Surrogate-model predictions

* HfO2 [Pca21], W on Hf's site next to a vacancy of O: surrogate HSE (remark: shallow levels aren't counted) E(3+/2+) - E_VBM 3.12 eV